Estimates from a network trained on simulations for materials that may not exist (not calculations).

With ML-r²SCAN, we obtain for Ir₄La₂SnZn₃ in P-4m2, #115 a Debye temperature of 207 K.
With ML-r²SCAN, we obtain for BaPtSb in I41md a Debye temperature of 197 K.